## Zn in Co at 600 K
ML-r2SCAN results
free energy of segregation to grain boundaries: -0.15 eV

## strontium in palladium at 750 K
ML-r2SCAN results
free energy of segregation to grain boundaries: -1.02 eV

## chlorine in palladium at 800 K
ML-r2SCAN results
free energy of segregation to grain boundaries: -0.82 eV

## barium in palladium at 400 K
ML-r2SCAN results
free energy of segregation to grain boundaries: -1.51 eV